Estimated by a model fitted to DFT

According to estimated r²SCAN+rVV10, bcc Nb(110)/L21 Co₂MnAl(100) has a work of separation of 4.77 J/m2.